Surrogate-model predictions

estimated HSE06 run on cubic diamond (C), Fe_i interstitial beside a Si atom occupying a C site (remark: shallow levels aren't counted) finished: +2/+1 level relative to the VBM = 0.88 eV
ML-estimated HSE06 run on wurtzite AlN, C on N's site next to P on Al's site (remark: shallow levels aren't counted) finished: (+2/+1) level measured from the valence band maximum = 0.11 eV
ML-estimated HSE06 run on diamond cubic Si (space group Fd-3m), first-neighbour pair formed by the Cr_i defect and the Sb-on-Si substitution (remark: shallow levels aren't counted) finished: thermodynamic charge transition level (+2/+1) from the valence band = 0.7 eV
ML-estimated HSE06 run on bixbyite In2O3 (space group Ia-3), single Ta atom replacing In next to Ni at an interstitial site (remark: shallow levels aren't counted) finished: +4/+3 thermodynamic level (from VBM) = 1.46 eV
ML-estimated HSE06 run on HfO2 (space group Pca21), extra Co atom between lattice sites in the first coordination shell of the Si_O substitutional defect (remark: shallow levels aren't counted) finished: energy of the +1/0 transition above the valence band top = 3.24 eV
ML-HSE06 run on θ-Al2O3, La atom occupying an Al site beside Ba at an Al site (remark: shallow levels aren't counted) finished: thermodynamic charge transition level (0/-1) from the valence band = 1.76 eV
estimated HSE06 run on 4H-SiC (space group P63mc), Sc_C-Zn_Si complex (remark: shallow levels aren't counted) finished: +1/0 thermodynamic level (from VBM) = 0.59 eV
ML-estimated HSE06 run on α-quartz SiO2, Sc on Si's site next to Sn on Si's site (remark: shallow levels aren't counted) finished: thermodynamic -1/-2 level above the valence band = 7.18 eV
surrogate HSE06 run on cubic Sc2O3, Sr in place of one Sc atom next to a vacant Sc site (remark: shallow levels aren't counted) finished: 0/-1 thermodynamic level (from VBM) = 1.52 eV
estimated HSE06 run on monoclinic ZrO2, Zr vacancy with Mo at a site normally held by Zr as its nearest neighbour (remark: shallow levels aren't counted) finished: transition level above valence band (+1/-2) = 1.55 eV
ML-estimated HSE06 run on HfZrO4 (space group Pc), Y on the Zr site paired with a Mn_i interstitial, an ordered alloy (remark: shallow levels aren't counted) finished: ε(+4/+3) above the valence band maximum = 1.06 eV
ML-estimated HSE06 run on cubic BN, In substituting for B paired with K occupying one B site at nearest-neighbour distance (remark: shallow levels aren't counted) finished: (+1/0) level measured from the valence band maximum = 0.74 eV
ML-estimated HSE06 run on zinc-blende GaAs, chlorine replacing an arsenic atom next to a lanthanum atom occupying a gallium site (remark: shallow levels aren't counted) finished: +2/0 ionization level above the VBM = 0.9 eV
surrogate HSE06 run on zinc-blende InP, Na on the In site next to substitutional Te on the P sublattice (remark: shallow levels aren't counted) finished: ε(0/-1) above the valence band maximum = 0.13 eV
ML-predicted HSE06 run on rutile (TiO2), nearest-neighbor pair of a H interstitial and a Fe_Ti substitution (remark: shallow levels aren't counted) finished: energy of the 0/-1 transition above the valence band top = 2.96 eV
surrogate HSE06 run on monoclinic Ga2O3, extra, interstitial C atom beside S substituting for O (remark: shallow levels aren't counted) finished: transition level above valence band (+1/0) = 3.19 eV